Output of a DFT surrogate for possibly hypothetical materials

With ML-r²SCAN, we obtain for a film of Rh2Ge on Si(110) an energy per unit interface area of -0.82 J/m2.

With ML-r²SCAN, we obtain for Ir7Be4Si3 (space group R-3m) a formation enthalpy of -0.71 eV/atom.

Calculations on normal spinel MgIn2S4 with ML-r²SCAN yield a κL (avg., isotopically pure, 300 K, r2SCAN-BTE) of 6.6 W/(m K).

Calculations on a (10-1)-oriented surface of Sr3YSc2SbO10 (space group P2_1/c) (from the bulk band edges) with ML-HSE yield a VBM depth below vacuum of 6.82 eV.

Calculations on a (110)-oriented surface of Ti6PTe (space group Pm-3) with ML-r²SCAN yield a workfunction of 3.45 eV.

With ML-r2SCAN0, we obtain for SrLu2O4 (space group Pccn) an ε(0) of 15.3.

Calculations on V_Cl⁰ in Si15O8Cl14 (space group Cmc2_1) (Cl-rich growth conditions) with ML-r²SCAN yield a formation energy of 3.39 eV.

Calculations on W_Gd in KGd2ONI2 (space group Cmme) with an ML model of the study of a defect (r2SCAN, against HSE06's band edges) (remark: further charges may be stable) yield a defect formation enthalpy at mid-gap EF under the growth conditions most favourable to the defect of 2.66 eV.

Calculations on HfSc4C2 (space group R-3m) with ML-r²SCAN yield an elastic shear modulus of 44.1 GPa.

Calculations on K2FeGePd2F10 (space group P2_1/c) with ML-r2SCAN+U yield a formation enthalpy of -2.33 eV/atom.

Calculations on oxygen vacancy (V_O) diffusion in SnO (space group P-62m) (path: the easiest) with ML-r2SCAN on a learned potential's paths yield a migration barrier of 1.07 eV.

With ML-r2SCAN+U and HSE06, we obtain for Bi2ZnMnO6 (space group R3) a high-frequency dielectric constant of 6.60.